# Output of a DFT surrogate

crystal  space group  functional  shear modulus [GPa]
VSeS  F-43m, #216  ML-DFT-PBEsol  28.0